Rh₂CuSi(311) slab in Fm-3m / an ML model of the study of adsorption in HSE06 (starting from r²SCAN's structures) / CO adsorption energy (HSE06) -2.02 eV
SnVO₄(010) slab in Cmmm / an ML model of the study of adsorption in HSE06+D4 (starting from r²SCAN's structures) / H* adsorption energy ΔE_ads (hybrid DFT, HSE06+D4) -0.61 eV
HfNb₂S₃(30-31) slab in P-62m / ML-r²SCAN / adsorption energy E_ads of O at the r2SCAN level -2.66 eV
TiSc₇(110) slab in Im-3m / an ML model of the study of adsorption in HSE06+D4 (starting from r²SCAN's structures) / H* adsorption energy ΔE_ads (hybrid DFT, HSE06+D4) -1.33 eV
Na₂InHg₄Pt₂(01-15) slab in R-3m / ML-RPBE / RPBE ΔE_ads(*H) -0.09 eV
Ti₃Te₄(10-10) slab in P6₃/m / ML-r²SCAN / adsorption energy E_ads of H at the r2SCAN level -1.36 eV
Fe₉Hg(010) slab in Cmmm / ML-RPBE / RPBE ΔE_ads(*N) -0.38 eV
Y₃Pd₂Ga(115) slab in P4/mmm / ML-RPBE / RPBE ΔE_ads(*S) -2.86 eV
VRuRhPt(102) slab in Pmmm / an ML model of the study of adsorption in HSE06+D4 (starting from r²SCAN's structures) / O* adsorption energy ΔE_ads (hybrid DFT, HSE06+D4) -1.20 eV
Be₂BiSb(110) slab in I-42d / ML-r²SCAN / adsorption energy E_ads of N at the r2SCAN level -0.10 eV
YSc₅As(221) slab in P4/mmm / ML-BEEF-vdW, on RPBE's structures / CO adsorption energy (BEEF-vdW) -3.60 eV
Al₂N(102) slab in Pm / ML-r²SCAN / adsorption energy E_ads of F at the r2SCAN level -2.53 eV